Task: estimate the ML-HSE06 with spin–orbit coupling result for InAs0.0625P0.9375/In0.6875Ga0.3125As0.625Sb0.375 on GaSb(001) (remark: this method failed a lab check).
Answer: electron barrier from the first layer into the second -0.22 eV

Q: What does ML-HSE06 with spin–orbit coupling give for the GaSb₀.₅As₀.₅/Al₀.₆₂₅In₀.₃₇₅As heterojunction, strained to GaAs (110) (remark: this method failed a lab check)?
A: The electron barrier from the first layer into the second is 0.04 eV.

Q: What does ML-HSE06 with spin–orbit coupling give for the Zn₀.₃₇₅Mg₀.₆₂₅S₀.₉₃₇₅Te₀.₀₆₂₅/AlP heterojunction, strained to Ge (110) (remark: this method failed a lab check)?
A: The electron barrier from the first layer into the second is -0.29 eV.

Q: What does ML-HSE06 with spin–orbit coupling give for the Ga₀.₁₂₅Al₀.₈₇₅As/GaP₀.₆₈₇₅As₀.₃₁₂₅ heterojunction, strained to InP (001) (remark: this method failed a lab check)?
A: The electron barrier from the first layer into the second is -0.21 eV.

Task: estimate the ML-HSE06 with spin–orbit coupling result for the Ga₀.₆₈₇₅In₀.₃₁₂₅Sb/InP heterojunction, strained to In₀.₁₂₅Al₀.₈₇₅Sb (001) (remark: this method failed a lab check).
Answer: electron barrier from the first layer into the second -0.29 eV

Task: estimate the ML-HSE06 with spin–orbit coupling result for the Al₀.₇₅Ga₀.₂₅As₀.₄₃₇₅P₀.₅₆₂₅/Ge₀.₄₆₈₇₅Si₀.₅₃₁₂₅ heterojunction, strained to In₀.₀₆₂₅Al₀.₉₃₇₅P (001) (remark: this method failed a lab check).
Answer: electron barrier from the first layer into the second 0.04 eV

Task: estimate the ML-HSE06 with spin–orbit coupling result for the Ga₀.₅In₀.₅P/Mg₀.₃₁₂₅Zn₀.₆₈₇₅Se heterojunction, strained to GaAs₀.₈₇₅Sb₀.₁₂₅ (001) (remark: this method failed a lab check).
Answer: electron barrier from the first layer into the second 0.07 eV

Task: estimate the ML-HSE06 with spin–orbit coupling result for InAs/Al0.4375Ga0.5625As0.0625Sb0.9375 on GaSb(001) (remark: this method failed a lab check).
Answer: electron barrier from the first layer into the second 1.24 eV

Task: estimate the ML-HSE06 with spin–orbit coupling result for the AlP₀.₀₆₂₅As₀.₉₃₇₅/GaSb₀.₁₈₇₅As₀.₈₁₂₅ heterojunction, strained to In₀.₆₂₅Ga₀.₃₇₅P (001) (remark: this method failed a lab check).
Answer: electron barrier from the first layer into the second -0.14 eV

Q: What does ML-HSE06 with spin–orbit coupling give for InAs0.375P0.625/AlAs0.9375Sb0.0625 on In0.5Al0.5P(110) (remark: this method failed a lab check)?
A: The electron barrier from the first layer into the second is 0.40 eV.

Task: estimate the ML-HSE06 with spin–orbit coupling result for the AlSb₀.₁₂₅P₀.₈₇₅/In₀.₂₅Al₀.₁₈₇₅Ga₀.₅₆₂₅As heterojunction, strained to Si₀.₃₇₅Ge₀.₆₂₅ (001) (remark: this method failed a lab check).
Answer: electron barrier from the first layer into the second 0.26 eV

Task: estimate the ML-HSE06 with spin–orbit coupling result for the In₀.₇₅Al₀.₂₅As₀.₁₈₇₅P₀.₈₁₂₅/InP heterojunction, strained to GaAs (001) (remark: this method failed a lab check).
Answer: electron barrier from the first layer into the second -0.28 eV